Machine-learning estimates, not calculations

formula & functional & W_sep [J/m2] \\
\hline
Ag2MoO4(111) (Fd-3m)/GaN(0001)A (P63mc) & ML-r2SCAN+rVV10 & 1.7 \\
Ge(100) (Fd-3m)/TlInS2(0001) (P63/mmc) & ML-r2SCAN+rVV10 & 0.6 \\
Cmcm InBr(110) on P21/m V2O5(001) & ML-r2SCAN+rVV10 & 0.4 \\
BaMg2P2(0001) (P-3m1)/YTaO4(001) (P2/c) & ML-r2SCAN+rVV10 & 0.9 \\